{"formula": "orthorhombic CaZr2TeO8", "sg": "Cmmm", "xc": "ML-r²SCAN+rVV10", "highest longitudinal phonon frequency at gamma [cm-1]": 825}
{"formula": "CdBeS2", "sg": "Pna21", "xc": "ML-r²SCAN", "mean phonon frequency [cm-1]": 278}
{"formula": "rhombohedral Mg2Ca(BO3)2", "sg": "R-3m", "xc": "ML-r²SCAN", "vibrational free energy (50 K) [meV/atom]": 96.0}
{"formula": "BiAsS", "sg": "P213", "xc": "ML-r²SCAN and HSE06", "largest shear thickness coupling k2 [%]": 1.8}
{"formula": "LaPS", "sg": "P6122", "case": "at 300 K", "xc": "ML-r²SCAN", "tunnelling percent of conductivity": 2.9}
{"formula": "hexagonal RaPtSi", "sg": "P-6m2", "xc": "ML-r²SCAN", "reflectance (650 nm) [%]": 58.0}
{"formula": "rhombohedral Hf4Rh2Ga", "sg": "R-3m", "xc": "ML-r²SCAN", "daylight through a 10 nm film [%]": 28.3}
{"formula": "rhombohedral Rb2YCl6", "sg": "R-3", "xc": "ML-r²SCAN+U shifted to the HSE06 gap", "direct absorption at 589 nm [per μm]": 0.1}
{"formula": "FeCo3Ge2", "sg": "I4/mmm", "xc": "ML-r²SCAN", "interband ε2 (1.5 eV)": 19.2}
{"formula": "Cs2BaUSe4", "sg": "P1", "xc": "ML-r²SCAN+rVV10", "cohesive energy [eV/atom]": 4.33}
{"formula": "orthorhombic Ba3Ca3Ni6Rh2", "sg": "Cmcm", "xc": "ML-r²SCAN", "states at the Fermi level [per eV per atom]": 0.587}
{"formula": "tetragonal Y2Zn4Ga3Al", "sg": "P-4m2", "xc": "ML-r²SCAN", "remark": "probably metallic, and in good metals electrons carry most of the heat", "minimum lattice thermal conductivity [W/(m K)]": 0.88}